These calculated values have been blurred a little, so none is exact.

In the approximate r²SCAN description of diffusion of the Pd_Pt-V_Pt complex in platinum (Fm-3m, #225, fcc), the formation energy ΔEf per vacancy is about 0.3 eV.
Q: What is the approximate r²SCAN formation energy ΔEf per vacancy for diffusion of the In_Ni-V_Ni complex in nickel (Fm-3m, #225, fcc)? A: about 2.05 eV.
Applied to diffusion of the Mg_Ir-V_Ir complex in iridium (Fm-3m, #225, fcc), approximate r²SCAN gives the formation energy ΔEf per vacancy as about 1.65 eV.
Our approximate r²SCAN estimate of the formation energy ΔEf per vacancy for diffusion of the Ta_W-V_W complex in tungsten (Im-3m, #229, bcc) is about 3.64 eV.
Modelling Co migration by the vacancy mechanism in Ti (P63/mmc, hcp, on Ti's site, paired with a vacancy of Ti) (remark: The search reached its limit of time before it had tried every likely hop, so a lower path is likelier than usual) with approximate r²SCAN, one finds that the formation energy ΔEf per vacancy is 2.2 eV.
The formation energy ΔEf per vacancy obtained with approximate r²SCAN for diffusion of the Pt_Ir-V_Ir complex in iridium (Fm-3m, #225, fcc) is 1.77 eV.
The value we adopt for the approximate r²SCAN formation energy ΔEf per vacancy of diffusion of the Ni_Cu-V_Cu complex in copper (Fm-3m, #225, fcc) is about 1.82 eV.
What does approximate r²SCAN give for the formation energy ΔEf per vacancy of diffusion of the Mn_Rh-V_Rh complex in rhodium metal (Fm-3m, #225, fcc)? about 1.6 eV.
Going by approximate r²SCAN, the formation energy ΔEf per vacancy for vacancy-mediated vanadium diffusion on the Pt sublattice in platinum (Fm-3m, #225, fcc) (remark: In r2SCAN the guest polarises the host, so that the supercell has 14 Bohr magnetons at the lowest form, and 4 at the saddle) should be 0.78 eV.
When diffusion of the Zr_Cu-V_Cu complex in copper (Fm-3m, #225, fcc) is treated with approximate r²SCAN, the formation energy ΔEf per vacancy is 1.5 eV.
For diffusion of the Mn_Ti-V_Ti complex in titanium (P63/mmc, #194, hcp), the approximate r²SCAN formation energy ΔEf per vacancy is 3.0 eV.
For diffusion of the In_Au-V_Au complex in gold (Fm-3m, #225, fcc), the formation energy ΔEf per vacancy expected from approximate r²SCAN is 0.20 eV.
The short answer is that the approximate r²SCAN formation energy ΔEf per vacancy for Sn migration by the vacancy mechanism in Ni (Fm-3m, fcc, on Ni's site, paired with a vacancy of Ni) is 1.65 eV.
For Cr migration by the vacancy mechanism in Ru (P63/mmc, hcp, on Ru's site, paired with a vacancy of Ru), we find the approximate r²SCAN formation energy ΔEf per vacancy to be about 3.0 eV.
Estimated formation energy ΔEf per vacancy for Re migration by the vacancy mechanism in Pt (Fm-3m, fcc, on Pt's site, paired with a vacancy of Pt) (approximate r²SCAN): 0.6 eV.
With the approximate r²SCAN functional, the formation energy ΔEf per vacancy for diffusion of the Ru_Ag-V_Ag complex in silver (Fm-3m, #225, fcc) works out to about 0.59 eV.
